Machine-learning estimates, not calculations

Task: estimate the ML-estimated r2SCAN result for interstitial Cd [+2] in SiC in F-43m (3C).
Answer: activation energy for migration 1.85 eV